{"compound": "monolayer Sb2Te3 on Sn(101)", "method": "ML-r2SCAN+rVV10", "unrelaxed work of separation [J/m²]": 0.44}
{"compound": "monolayer WSe2 on RuO2(110)", "method": "ML-r2SCAN+rVV10", "unrelaxed work of separation [J/m²]": 0.42}
{"compound": "As(0001) contact to 1L MoSi2N4", "method": "ML-r2SCAN+rVV10", "unrelaxed work of separation [J/m²]": 0.26}
{"compound": "Ti(10-11) contact to 1L HfS2", "method": "ML-r2SCAN+rVV10", "unrelaxed work of separation [J/m²]": 3.34}